Machine-learning estimates, not calculations

| Crystal | Functional | Remark | Result |
|---|---|---|---|
| cubic CsF(110) with an antifluorite K<sub>2</sub>Te(110) overlayer | ML-estimated r2SCAN+rVV10 | - | separation work 0.53 J/m2 |
| rhombohedral Bi<sub>3</sub>Se<sub>4</sub>(0001) with a monoclinic MoO<sub>2</sub>(010) overlayer | ML-estimated r2SCAN+rVV10 | - | separation work 0.28 J/m2 |
| rhombohedral CrGeTe<sub>3</sub>(0001) with a cubic YPd<sub>3</sub>(111) overlayer | ML-estimated r2SCAN+rVV10 | this method failed a lab check: work of separation | separation work 1.27 J/m2 |
| bcc K(100) with a cubic YZn(100) overlayer | ML-estimated r2SCAN+rVV10 | - | separation work 0.88 J/m2 |
| Ti(0001) coating on HfN(001) (rock salt type) | ML-estimated r2SCAN+rVV10 | this method has passed no lab check, and failed one on pairs that react | ideal work of separation (W<sub>sep</sub>) 3.64 J/m2 |
| hexagonal LaGa<sub>2</sub>(0001) with a cubic TiC(100) overlayer | ML-estimated r2SCAN+rVV10 | - | separation work 2.19 J/m2 |
| hexagonal Ru(0001) with a tetragonal Nb<sub>5</sub>Se<sub>4</sub>(100) overlayer | ML-estimated r2SCAN+rVV10 | - | separation work 2.39 J/m2 |
| cubic ScAs(100) with a MAX-phase Ti<sub>2</sub>AlN(10-10) overlayer | ML-estimated r2SCAN+rVV10 | - | separation work 1.16 J/m2 |
| cubic Ca<sub>3</sub>SnO(110) with a cubic BaF<sub>2</sub>(110) overlayer | ML-estimated r2SCAN+rVV10 | - | separation work 0.82 J/m2 |
| Pmmn RuB2(001) on Cmcm InBr(010) | ML-estimated r2SCAN+rVV10 | this method failed a lab check: work of separation | separation work 1.52 J/m2 |
| rhombohedral TlErS<sub>2</sub>(0001) with a cubic Mo<sub>3</sub>Ga(111) overlayer | ML-estimated r2SCAN+rVV10 | this method failed a lab check: work of separation | separation work 1.49 J/m2 |
| Pmn21 Cu2HgSiSe4(010) on Fm-3m Li2Te(111) | ML-estimated r2SCAN+rVV10 | - | separation work 0.34 J/m2 |